Output of a DFT surrogate for possibly hypothetical materials (not first-principles results):

ML-r2SCAN+rVV10 with HSE06 band edges predicts that P41212 SiO2(100) on Cmcm Ta3N5(001) has a valence offset (film less substrate) of -2.19 eV.
ML-r2SCAN+rVV10 with HSE06 band edges predicts that the cubic osmium monosilicide (100)/cubic boron phosphide (110) interface has a valence offset (film less substrate) of 0.49 eV.
ML-r2SCAN+rVV10 with HSE06 band edges predicts that C2/m Ga4GeO8(001) on R-3m BaGeF6(11-20) has a valence offset (film less substrate) of 2.33 eV.
ML-r2SCAN+rVV10 with HSE06 band edges predicts that P63/mmc BN(0001) on F-43m GaAs(111)B, fit 3 has a valence offset (film less substrate) of -2.69 eV.
ML-r2SCAN+rVV10 with HSE06 band edges predicts that the cubic magnesium phosphide (100)/monoclinic bismuth vanadate (010) interface has a valence offset (film less substrate) of 2.08 eV.
ML-r2SCAN+rVV10 with HSE06 band edges predicts that the cubic rubidium oxide (110)/tetragonal strontium disulfide (100) interface has a valence offset (film less substrate) of -0.26 eV.
ML-r2SCAN+rVV10 with HSE06 band edges predicts that the orthorhombic LaOS(201)/monoclinic AlWO4(20-1) interface has a valence offset (film less substrate) of 1.60 eV.
ML-r2SCAN+rVV10 with HSE06 band edges gives the hexagonal tungsten disulfide (0001)/tetragonal AlInAs2(100) [zincblende (110)] interface a valence offset (film less substrate) of -0.15 eV.
ML-r2SCAN+rVV10 with HSE06 band edges predicts that the tetragonal silver indium selenide (101)/rhombohedral bismuth selenide (0001) interface has a valence offset (film less substrate) of 0.24 eV.
ML-r2SCAN+rVV10 with HSE06 band edges predicts that the orthorhombic antimony trisulfide (100)/hexagonal aluminum nitride (11-20) interface has a valence offset (film less substrate) of 1.16 eV.
ML-r2SCAN+rVV10 with HSE06 band edges gives the orthorhombic barium magnesium fluoride (010)/cubic argon(100) interface a valence offset (film less substrate) of 1.05 eV.
ML-r2SCAN+rVV10 with HSE06 band edges predicts that the trigonal Cs2PtC2(10-10)/tetragonal tristrontium silicate (101) interface has a valence offset (film less substrate) of 2.39 eV.
ML-r2SCAN+rVV10 with HSE06 band edges predicts that Ia-3 Gd2O3(110) on Pnma Rb2ZnCl4(001) (remark: 4f levels left out) has a valence offset (film less substrate) of 1.54 eV.
ML-r2SCAN+rVV10 with HSE06 band edges predicts that the orthorhombic calcium chloride (010)/tetragonal copper indium diselenide (101) interface, fit 2 has a valence offset (film less substrate) of -2.97 eV.
ML-r2SCAN+rVV10 with HSE06 band edges gives the cubic thorium dioxide (111)/tetragonal silver gallium selenide (110) interface a valence offset (film less substrate) of -2.13 eV.
ML-r2SCAN+rVV10 with HSE06 band edges predicts that Fd-3m MgSc2S4(110) on I41/a CaZnF4(112) has a valence offset (film less substrate) of 3.99 eV.
ML-r2SCAN+rVV10 with HSE06 band edges gives the tetragonal lanthanum oxyfluoride (100)/orthorhombic ruthenium diantimonide (110) interface a valence offset (film less substrate) of -2.60 eV.
ML-r2SCAN+rVV10 with HSE06 band edges predicts that the trigonal BaMg2Bi2(0001)/rhombohedral lanthanum aluminate (11-20) interface has a valence offset (film less substrate) of 4.34 eV.
ML-r2SCAN+rVV10 with HSE06 band edges predicts that Pnma ThS2(001) on Pnma CaSnO3(100), fit 2 has a valence offset (film less substrate) of 2.64 eV.
ML-r2SCAN+rVV10 with HSE06 band edges predicts that the tetragonal SrAu2O4(110)/rhombohedral KErS2(10-14) interface (remark: 4f levels left out) has a valence offset (film less substrate) of -0.84 eV.
ML-r2SCAN+rVV10 with HSE06 band edges predicts that the hexagonal cadmium sulfide (11-20)/tetragonal germanium dioxide (100) interface, fit 2 has a valence offset (film less substrate) of 2.19 eV.
ML-r2SCAN+rVV10 with HSE06 band edges gives the rhombohedral thallium bismuth sulfide (10-14)/cubic barium stannate (100) interface a valence offset (film less substrate) of 2.36 eV.
ML-r2SCAN+rVV10 with HSE06 band edges predicts that Fm-3m KF(100) on P63/mmc MoSe2(0001) has a valence offset (film less substrate) of -2.70 eV.
ML-r2SCAN+rVV10 with HSE06 band edges gives the tetragonal Ca4As2O(001)/orthorhombic potassium cuprate(III) (110) interface a valence offset (film less substrate) of 2.60 eV.
ML-r2SCAN+rVV10 with HSE06 band edges predicts that the orthorhombic lanthanum gallate (100)/cubic indium antimonide (100) interface has a valence offset (film less substrate) of -3.72 eV.
ML-r2SCAN+rVV10 with HSE06 band edges predicts that the monoclinic Gd3BiO3(100)/cubic barium magnesium tungstate (100) interface (remark: 4f levels left out) has a valence offset (film less substrate) of 4.59 eV.
ML-r2SCAN+rVV10 with HSE06 band edges gives the hexagonal silver cobalt oxide (10-10)/cubic zinc sulfide (110) interface a valence offset (film less substrate) of -0.12 eV.
ML-r2SCAN+rVV10 with HSE06 band edges gives Fm-3m Cs2ZrCl6(111) on F-43m AlAs(110) a valence offset (film less substrate) of -2.56 eV.
ML-r2SCAN+rVV10 with HSE06 band edges gives Pm-3m SrTiO3(100) on I-42d CuBSe2(103) a valence offset (film less substrate) of -1.39 eV.
ML-r2SCAN+rVV10 with HSE06 band edges predicts that the cubic lithium bromide (100)/orthorhombic AlInN2(010) [wurtzite (10-10)] interface has a valence offset (film less substrate) of -1.13 eV.
ML-r2SCAN+rVV10 with HSE06 band edges gives the trigonal CaMg2As2(0001)/trigonal selenium(10-10) interface a valence offset (film less substrate) of 0.63 eV.
ML-r2SCAN+rVV10 with HSE06 band edges gives the rhombohedral neodymium aluminate (01-12)/cubic strontium oxide (100) interface, fit 2 (remark: 4f levels left out) a valence offset (film less substrate) of 0.08 eV.